Output of a DFT surrogate for known or invented materials (not calculations):

In in Ti at 500 K by ML-DFT-r2SCAN → free energy of grain boundary segregation -0.24 eV
copper containing dissolved thallium at 400 kelvin by ML-DFT-r2SCAN → free energy of grain boundary segregation -0.77 eV
nickel containing dissolved scandium at 600 kelvin by ML-DFT-r2SCAN → free energy of grain boundary segregation -0.94 eV
palladium containing dissolved chlorine at 850 kelvin by ML-DFT-r2SCAN → free energy of grain boundary segregation -0.81 eV
ruthenium containing dissolved nitrogen at 600 kelvin by ML-DFT-r2SCAN → free energy of grain boundary segregation -1.14 eV
palladium containing dissolved nitrogen at 450 kelvin by ML-DFT-r2SCAN → free energy of grain boundary segregation -0.41 eV
copper containing dissolved antimony at 700 kelvin by ML-DFT-r2SCAN → free energy of grain boundary segregation -0.72 eV
platinum containing dissolved sulfur at 400 kelvin by ML-DFT-r2SCAN → free energy of grain boundary segregation -1.29 eV